Surrogate-model predictions

* β-Si3N4, Zr occupying one Si site in the first coordination shell of the O-on-N substitution: ML-predicted HSE06 binding energy (positive if they attract) (O_N(-1) + Zr_Si(-2) → O_N–Zr_Si(-3)) 1.49 eV
* monoclinic HfO2, Cu replacing a Hf atom paired with a V_O vacancy: ML-HSE06 binding energy, neutral complex from neutral partners 6.97 eV
* α-quartz SiO2, Al at a Si site next to a Sc atom occupying a Si site: estimated HSE06 charge-neutral pair binding energy 0.74 eV
* orthorhombic Si2N2O, Zr on the Si sublattice paired with substitutional Ga on the Si site at nearest-neighbour distance: surrogate HSE06 binding energy at E_F = mid-gap 0.02 eV
* monoclinic ZrO2 (P21/c), first-neighbour pair formed by Fe on the Zr sublattice and the P-on-Zr substitution: ML-estimated HSE06 pair binding energy at total charge +2 0.22 eV
* bixbyite Sc2O3, complex of a chlorine atom occupying an oxygen site and nickel substituting for scandium: estimated HSE06 energy released by the reaction Cl_O(+1) + Ni_Sc(-2) → Cl_O–Ni_Sc(-1) 1.68 eV
* wurtzite GaN, Sc atom occupying a Ga site paired with Ti on the Ga site: ML-predicted HSE06 binding energy (positive if they attract) (between neutral defects) 0.13 eV
* rock-salt MgO, arsenic replacing an oxygen atom paired with a missing magnesium atom: ML-predicted HSE06 complex binding energy, As_O(+1) + v_Mg(-2) → As_O–v_Mg(-1) 2.6 eV
* 3C-SiC (F-43m), Cl_C-In_C complex: estimated HSE06 defect-pair binding energy for Cl_C(+3) + In_C(0) → Cl_C–In_C(+3) 0.35 eV
* α-Al2O3 (R-3c), Sn on Al's site next to interstitial Cu: ML-HSE06 binding energy at E_F = mid-gap -0.27 eV
* h-BN, Be_i interstitial beside P on the B site: surrogate HSE06 binding energy (positive if they attract) (P_B(-1) + Be_i(0) → P_B–Be_i(-1)) 2.94 eV
* zinc-blende GaP (F-43m), complex of an interstitial H atom and the Cr_i defect at nearest-neighbour separation: surrogate HSE06 binding energy (positive if they attract) (Cr_i(0) + H_i(-1) → Cr_i–H_i(-1)) 0.82 eV
* bixbyite Y2O3, Mn on the Y site paired with a F atom at an interstitial site: ML-predicted HSE06 binding energy (positive if they attract) (Mn_Y(+1) + F_i(0) → Mn_Y–F_i(+1)) 0.66 eV
* silicon, nearest-neighbor pair of Sb substituting for Si and Fe replacing a Si atom: ML-predicted HSE06 binding energy with the Fermi level at the valence band's top -0.12 eV
* germanium, interstitial Co next to interstitial O: estimated HSE06 binding energy (positive if they attract) (Fermi level at the conduction band's bottom) 0.35 eV
* C (Fd-3m), single Be interstitial next to substitutional Zn on the C site: ML-estimated HSE06 charge-conserving binding energy for Zn_C(0) + Be_i(+1) → Zn_C–Be_i(+1) 2.33 eV
* zinc-blende AlAs, Cr interstitial as a nearest neighbour of Sn at a site normally held by Al: ML-estimated HSE06 defect-pair binding energy for Sn_Al(+1) + Cr_i(+1) → Sn_Al–Cr_i(+2) -0.33 eV
* beta-Ga2O3 (C2/m), Zn_Ga-Fe_i pair: ML-estimated HSE06 charge-conserving binding energy for Zn_Ga(-1) + Fe_i(+2) → Zn_Ga–Fe_i(+1) 1.25 eV
* ZB InP, complex of substitutional F on the P sublattice and a Ga_P substitution: surrogate HSE06 binding energy evaluated at the valence band's top -0.14 eV
* wurtzite AlN, Be_Al-Na_Al pair: ML-HSE06 binding energy (positive if they attract) (Fermi level at the conduction band's bottom) -0.94 eV
* Hf0.5Zr0.5O2 in hafnia's polar orthorhombic form, with Hf and Zr in alternate (001) planes, nearest-neighbor pair of scandium on the hafnium site and silver replacing a hafnium atom: ML-estimated HSE06 reaction energy gain for Ag_Hf(+1) + Sc_Hf(0) → Ag_Hf–Sc_Hf(+1) 0.82 eV
* InGaZnO4 (P2/m), In on the Ga site next to a missing Ga atom, an ordered alloy: ML-estimated HSE06 binding energy in the neutral charge state 0.27 eV
* fluorite CeO2, C in place of one O atom paired with a K atom at an interstitial site: ML-HSE06 binding energy of the +5 complex -0.2 eV
* hafnon, HfSiO4, N at an O site next to a Sn atom occupying a Hf site: ML-estimated HSE06 binding energy (positive if they attract) (Fermi level at the valence band's top) 0.15 eV
* 2H-WSe2, F on the Se sublattice as a nearest neighbour of a single Ti atom replacing W: ML-predicted HSE06 binding energy (positive if they attract) (F_Se(+1) + Ti_W(-1) → F_Se–Ti_W(0)) 1.26 eV
* zinc-blende GaAs (F-43m), single La atom replacing Ga immediately neighbouring a single Sn atom replacing Ga: ML-predicted HSE06 binding energy of the complex formed via La_Ga(0) + Sn_Ga(+1) → La_Ga–Sn_Ga(+1) -0.01 eV